Surrogate-model predictions

We ran ML-estimated HSE06 on the In-Nb pair (In_Hf–Nb_Hf) in monoclinic HfO2 and found that its E_bind (Fermi level at the host's own trapped hole's level, isolated defects minus complex) is -0.12 eV.